Estimated by a model fitted to DFT

According to estimated r²SCAN+rVV10, Pm-3m MgAu(110) on P63/m Nb3S4(10-10) has a work of interfacial separation of 1.64 J m-2.
At the estimated r²SCAN+rVV10 level, TiTc(111) (Pm-3m)/ZnTiO<sub>3</sub>(0001) (R-3) (remark: this method failed a lab check: work of separation) shows a work of interfacial separation of 2.56 J m-2.
According to estimated r²SCAN+rVV10, ZrB<sub>12</sub>(100) (Fm-3m)/CaSb<sub>2</sub>O<sub>6</sub>(10-12) (P-31m) (remark: this method failed a lab check: work of separation) has a work of interfacial separation of 1.97 J m-2.
According to estimated r²SCAN+rVV10, Pd<sub>4</sub>S(001) (P-42<sub>1</sub>c)/HfO<sub>2</sub>(010) (Pbca) (remark: this method failed a lab check: work of separation) has a work of interfacial separation of 1.67 J m-2.